Estimated by a model fitted to DFT

[ML-r2SCAN] In2O3, Re in interstitial configuration [+3], bixbyite: migration barrier = 1.96 eV